Surrogate-model predictions

With ML-r2SCAN+rVV10, we obtain for the NbGa₃(112)/Li(100) interface an ideal work of separation of 1.9 J/m^2.
Calculations on the NbP(001)/AgAlTe₂(101) interface with ML-r2SCAN+rVV10 (remark: this method failed a lab check: work of separation) yield an ideal work of separation of 2.4 J/m^2.